Machine-learning estimates, not calculations

{"formula": "2H-tungsten diselenide", "case": "K–vacancy defect pair (K_W–Vac_Se)", "xc": "ML-predicted HSE06", "remark": "shallow levels aren't counted", "transition level above valence band (-2/-3) [eV]": 1.36}
{"formula": "wurtzite aluminum nitride", "case": "P–Zr defect pair (P_Al–Zr_Al)", "xc": "surrogate HSE06", "remark": "shallow levels aren't counted", "transition level above valence band (0/-1) [eV]": 4.5}
{"formula": "alpha-aluminium oxide", "case": "Mg–Ni defect pair (Mg_Al–Ni_i)", "xc": "estimated HSE06", "remark": "shallow levels aren't counted", "transition level above valence band (0/-1) [eV]": 4.88}
{"formula": "α-quartz silicon dioxide", "case": "As–F defect pair (As_O–F_O)", "xc": "ML-HSE06", "remark": "shallow levels aren't counted", "transition level above valence band (+3/+2) [eV]": 0.26}
{"formula": "ferroelectric orthorhombic hafnium dioxide", "case": "Lu–Si defect pair (Lu_Hf–Si_Hf)", "xc": "ML-predicted HSE06", "remark": "shallow levels aren't counted", "transition level above valence band (-2/-3) [eV]": 5.21}
{"formula": "4H-SiC", "sg": "P63mc", "case": "As on C's site next to Cl on C's site", "xc": "ML-HSE06", "remark": "shallow levels aren't counted", "transition level above valence band (+4/+3) [eV]": 1.32}
{"formula": "diamond cubic silicon", "case": "Mn–N defect pair (Mn_i–N_i)", "xc": "ML-HSE06", "remark": "shallow levels aren't counted", "transition level above valence band (+1/0) [eV]": 0.6}
{"formula": "monoclinic ZrO2", "sg": "P21/c", "case": "interstitial N next to interstitial vanadium (V, which isn't a vacancy)", "xc": "surrogate HSE06", "remark": "shallow levels aren't counted", "transition level above valence band (+5/+4) [eV]": 1.2}
{"formula": "alpha-beryllia", "case": "Li–Si defect pair (Li_Be–Si_O)", "xc": "surrogate HSE06", "remark": "shallow levels aren't counted", "transition level above valence band (+1/0) [eV]": 3.97}
{"formula": "IGZO", "sg": "P2/m", "case": "As–Si defect pair (As_In–Si_O), ordered arrangement of the alloy atoms", "xc": "ML-estimated HSE06", "remark": "shallow levels aren't counted", "transition level above valence band (+6/+4) [eV]": 0.98}
{"formula": "rhombohedral lanthanum aluminum oxide", "case": "Lu–vacancy defect pair (Lu_La–Vac_La)", "xc": "ML-HSE06", "remark": "shallow levels aren't counted", "transition level above valence band (-1/-2) [eV]": 0.76}
{"formula": "wurtzite gallium(III) nitride", "sg": "P63mc", "case": "Sr–Mn defect pair (Sr_Ga–Mn_i)", "xc": "ML-estimated HSE06", "remark": "shallow levels aren't counted", "transition level above valence band (+2/+1) [eV]": 1.02}
{"formula": "boron nitride", "sg": "F-43m", "case": "La–S defect pair (La_B–S_N)", "xc": "ML-HSE06", "remark": "shallow levels aren't counted", "transition level above valence band (0/-1) [eV]": 5.68}
{"formula": "wurtzite ZnO", "sg": "P63mc", "case": "Ga on Zn's site next to Sn on Zn's site", "xc": "estimated HSE06", "remark": "shallow levels aren't counted", "transition level above valence band (+3/+2) [eV]": 1.96}
{"formula": "sinoite (disilicon dinitride oxide)", "case": "Mo–vacancy defect pair (Mo_Si–Vac_N)", "xc": "ML-HSE06", "remark": "shallow levels aren't counted", "transition level above valence band (-2/-3) [eV]": 6.47}
{"formula": "hexagonal lanthanum(III) oxide", "case": "Cd–Ni defect pair (Cd_La–Ni_i)", "xc": "surrogate HSE06", "remark": "shallow levels aren't counted", "transition level above valence band (+2/+1) [eV]": 1.13}
{"formula": "zinc-blende aluminum arsenide", "sg": "F-43m", "case": "Cu–Cr defect pair (Cu_Al–Cr_i)", "xc": "ML-estimated HSE06", "remark": "shallow levels aren't counted", "transition level above valence band (+1/0) [eV]": 0.13}